| formula | space group | system | functional | remark | transition level above valence band (+1/0) [eV] |
|---|---|---|---|---|---|
| CdTe | F-43m | Mg on Te's site | ML-r2SCAN+rVV10 with HSE06 band edges | further charges may be stable | 1.08 |
| Zn8Rb5BAs2P6 | P1 | substitutional oxygen impurity at the arsenic site (O(As)) | ML-DD-RSH-CAM | further charges may be stable | 1.68 |
| Mg2GeSe2S2 | P6_3/mmc | substitutional antimony impurity at the germanium site (Sb(Ge)) | ML-DD-RSH-CAM | further charges may be stable | 1.71 |
| Sn5Y12S28 | P1 | sulfur vacancy (V(S)) | ML-r2SCAN+rVV10 with HSE06 band edges | further charges may be stable | 0.94 |
| strontium oxide | Fm-3m | strontium vacancy (V(Sr)) | ML-HSE06 | further charges may be stable | 0.33 |
| GaMg3N3 | P6_3/m | gallium interstitial (Ga(i)) | ML-HSE06 | further charges may be stable | 2.37 |
| Cu6NbVTe8 | P-42m | interstitial H | ML-r2SCAN+rVV10 with HSE06 band edges | further charges may be stable | 0.44 |
| IrScFe2O6 | P-3m1 | oxygen interstitial (O(i)) | ML-HSE06 | further charges may be stable | 0.45 |
| Sc2MgSe4 | Fd-3m | interstitial Se | ML-HSE06 | further charges may be stable | 0.26 |
| Mg2SnGeN4 | Pmn21 | V on Mg's site | ML-r2SCAN with HSE06 band edges | further charges may be stable | 2.63 |
| W2O11P2 | Pnma | hydrogen interstitial (H(i)) | ML-HSE06 | further charges may be stable | 3.20 |
| cubic ruthenium ditelluride | - | substitutional fluorine impurity at the tellurium site (F(Te)) | ML-HSE06 | further charges may be stable | 0.70 |